Surrogate-model predictions for possibly hypothetical materials (not calculations).

When a-Al2O3 with a PdW metal gate, interfacial oxygen 4.5 nm⁻² is calculated with ML-DFT (r2SCAN) (remark: a learned potential made the glass), the unrelaxed work of separation is 2.0 J/m^2.
We ran ML-DFT (r2SCAN) on NiHf on amorphous HfSiO4 (remark: a learned potential made the glass) and found that its unrelaxed work of separation is 2.4 J/m^2.
When a-HfSiO4 with a crystalline zirconium nitride metal gate, interfacial oxygen 2 nm⁻² is calculated with ML-DFT (r2SCAN) (remark: a learned potential made the glass), the unrelaxed work of separation is 2.6 J/m^2.
We ran ML-DFT (r2SCAN) on largely disordered Sr3Ag on amorphous HfSiO4 with 7 O/nm² between them (remark: a learned potential made the glass) and found that its unrelaxed work of separation is 2.5 J/m^2.
When a-HfO2 with a crystalline Hf3WC4 metal gate is calculated with ML-DFT (r2SCAN) (remark: a learned potential made the glass), the unrelaxed work of separation is 2.1 J/m^2.
We ran ML-DFT (r2SCAN) on a-Al2O3 with a La3Al metal gate (remark: a learned potential made the glass) and found that its unrelaxed work of separation is 3.0 J/m^2.
We ran ML-DFT (r2SCAN) on Au3Ti on amorphous ZrO2 with 4.5 O/nm² between them (remark: a learned potential made the glass) and found that its unrelaxed work of separation is 3.7 J/m^2.
When a-SiO2 with a Cr3Ir metal gate is calculated with ML-DFT (r2SCAN) (remark: a learned potential made the glass), the unrelaxed work of separation is 1.4 J/m^2.
We ran ML-DFT (r2SCAN) on a-HfSiO4 with a Nb3Zr metal gate (remark: a learned potential made the glass) and found that its unrelaxed work of separation is 2.3 J/m^2.
We ran ML-DFT (r2SCAN) on a-HfSiO4 with a crystalline W3Ru metal gate, interfacial oxygen 7 nm⁻² (remark: a learned potential made the glass) and found that its unrelaxed work of separation is 1.2 J/m^2.
When a-Al2O3 with an Ir3Si metal gate is calculated with ML-DFT (r2SCAN) (remark: a learned potential made the glass), the unrelaxed work of separation is 1.5 J/m^2.
When a-SiO2 with a crystalline TiWN2 metal gate is calculated with ML-DFT (r2SCAN) (remark: a learned potential made the glass), the unrelaxed work of separation is 1.1 J/m^2.
When a-Al2O3 with a crystalline IrTa metal gate, interfacial oxygen 4.5 nm⁻² is calculated with ML-DFT (r2SCAN) (remark: a learned potential made the glass), the unrelaxed work of separation is 2.8 J/m^2.
When a-ZrO2 with a crystalline Os3Ru metal gate, interfacial oxygen 7 nm⁻² is calculated with ML-DFT (r2SCAN) (remark: a learned potential made the glass), the unrelaxed work of separation is 1.7 J/m^2.
When In3Pt on amorphous Al2O3 with 7 O/nm² between them is calculated with ML-DFT (r2SCAN) (remark: a learned potential made the glass), the unrelaxed work of separation is 2.5 J/m^2.
We ran ML-DFT (r2SCAN) on a-ZrO2 with a crystalline AlW metal gate, interfacial oxygen 4.5 nm⁻² (remark: a learned potential made the glass) and found that its unrelaxed work of separation is 3.5 J/m^2.
When Ag3C on amorphous Al2O3 is calculated with ML-DFT (r2SCAN) (remark: a learned potential made the glass), the unrelaxed work of separation is 0.7 J/m^2.
We ran ML-DFT (r2SCAN) on a-Al2O3 with a Zn3Zr metal gate (remark: a learned potential made the glass) and found that its unrelaxed work of separation is 1.2 J/m^2.
When a-ZrO2 with a crystalline W3Al metal gate, interfacial oxygen 2 nm⁻² is calculated with ML-DFT (r2SCAN) (remark: a learned potential made the glass), the unrelaxed work of separation is 3.3 J/m^2.
We ran ML-DFT (r2SCAN) on a-ZrO2 with a crystalline Ru3Ca metal gate, interfacial oxygen 4.5 nm⁻² (remark: a learned potential made the glass) and found that its unrelaxed work of separation is 3.3 J/m^2.
When a-ZrO2 with a crystalline Nb3Cr metal gate is calculated with ML-DFT (r2SCAN) (remark: a learned potential made the glass), the unrelaxed work of separation is 3.4 J/m^2.
We ran ML-DFT (r2SCAN) on a-Al2O3 with an Au3Re metal gate (remark: a learned potential made the glass) and found that its unrelaxed work of separation is 0.6 J/m^2.
We ran ML-DFT (r2SCAN) on Y3Nb on amorphous ZrO2 (remark: a learned potential made the glass) and found that its unrelaxed work of separation is 4.5 J/m^2.
When a-HfSiO4 with a Be3Ru metal gate is calculated with ML-DFT (r2SCAN) (remark: a learned potential made the glass), the unrelaxed work of separation is 2.5 J/m^2.
We ran ML-DFT (r2SCAN) on a-Al2O3 with a crystalline InTi metal gate, interfacial oxygen 7 nm⁻² (remark: a learned potential made the glass) and found that its unrelaxed work of separation is 2.4 J/m^2.
When largely disordered Zr3Pt on amorphous HfO2 is calculated with ML-DFT (r2SCAN) (remark: a learned potential made the glass), the unrelaxed work of separation is 3.9 J/m^2.
We ran ML-DFT (r2SCAN) on a-ZrO2 with a crystalline V3AlN4 metal gate (remark: a learned potential made the glass) and found that its unrelaxed work of separation is 2.1 J/m^2.
When a-HfO2 with a largely disordered W3Ba metal gate is calculated with ML-DFT (r2SCAN) (remark: a learned potential made the glass), the unrelaxed work of separation is 2.8 J/m^2.
When a-ZrO2 with a Sc3Ir metal gate, interfacial oxygen 7 nm⁻² is calculated with ML-DFT (r2SCAN) (remark: a learned potential made the glass), the unrelaxed work of separation is 3.9 J/m^2.
We ran ML-DFT (r2SCAN) on a-ZrO2 with a crystalline V3HfN4 metal gate (remark: a learned potential made the glass) and found that its unrelaxed work of separation is 2.2 J/m^2.
When a-Al2O3 with an AlPb metal gate is calculated with ML-DFT (r2SCAN) (remark: a learned potential made the glass), the unrelaxed work of separation is 0.8 J/m^2.
When La3Lu on amorphous HfO2 with 2 O/nm² between them is calculated with ML-DFT (r2SCAN) (remark: a learned potential made the glass), the unrelaxed work of separation is 3.7 J/m^2.